Learned estimates of DFT results for real and hypothetical materials (not calculations):

We ran an ML model of a learned potential on a-Si0.85Sc0.15O1.68N0.17 and found that its mass density (ρ) is 2.5 g/cc. We ran ML-HSE06 on Sr2CuNbS5 [Cmc21, No. 36] and found that its predicted Eg is 0.3 eV.